Formula  Symmetry  Functional  Remark  Result
amorphous Nb75Ge16Bi9 oxide  -  ML-r²SCAN with HSE06's shift  a learned potential made the glass; this method failed a lab check  estimated Tauc optical gap 4.2 eV
Ba<sub>3</sub>Mg<sub>4</sub>Zr<sub>6</sub>Ir<sub>3</sub>  P4/nmm, no. 129  ML-r²SCAN  -  plasma frequency 2.5 eV
Pbam PbZrO3(001) on Cmcm AgCuS(001)  -  ML-r²SCAN+rVV10 with HSE06 band edges  -  VBM of PbZrO<sub>3</sub> relative to AgCuS -1.4 eV
W in Ta at 650 K  -  ML-r²SCAN  -  free energy of grain boundary segregation -0.1 eV